# A fitted model's guesses

[ML-r2SCAN+rVV10] AlCd2AgTe4 (space group I-42m, #121), point defect Vac_Ag^0, at the Ag-rich extreme: ΔEf = 0.77 eV
[ML-r²SCAN] Pt2Sb (space group P4/nmm, #129), point defect Vac_Pt^0, at the Pt-rich extreme: ΔEf = -0.05 eV
[ML-r²SCAN] RhSc4Te (space group Pnma, #62), point defect Vac_Sc^0, at the Sc-rich extreme: ΔEf = 1.43 eV
[ML-r²SCAN] Rb3Y2As3O12 (space group C2/c, #15), point defect Vac_O^0, at the O-rich extreme: ΔEf = 2.63 eV
[ML-LDA] HfTa2C2 (space group R-3m), neutral C vacancy, C-rich: ΔEf = 2.77 eV
[ML-r²SCAN] Os3Th7 (space group P6_3mc, #186), point defect Vac_Th^0, at the Th-rich extreme: ΔEf = 2.46 eV
[ML-r²SCAN] Rh11Ge6 (space group P-6m2, #187), point defect Vac_Rh^0, at the Rh-rich extreme: ΔEf = 0.49 eV
[ML-r²SCAN] BaCoOSe (space group I-42m), neutral Se vacancy, Se-rich: ΔEf = 4.00 eV
[ML-r2SCAN+rVV10] ordered ZnTe0.2S0.8 (space group P3m1, #156), point defect Vac_S^0, at the S-rich extreme: ΔEf = 3.72 eV
[ML-r²SCAN] HfSiN2 (space group P4/mmm), neutral Si vacancy, Si-rich: ΔEf = -0.78 eV
[ML-r²SCAN] Sn2Ag5Zn3Y25Ge5 (space group Fmmm, #69), point defect Vac_Ge^0, at the Ge-rich extreme: ΔEf = 3.34 eV
[ML-r²SCAN] RbClO4 (space group F-43m), neutral Cl vacancy, Cl-rich: ΔEf = 4.80 eV